| crystal | space group | case | theory | result |
|---|---|---|---|---|
| Sm3Fe2Ge7 | Cmmm, #65 | - | ML-DFT (r2SCAN) | electron-phonon resistivity at 300 K 69 μΩ cm |
| Fe6Mg2C | Fm-3m | (100) surface | ML-DFT (PBEsol) | surface energy 2.14 J/m2 |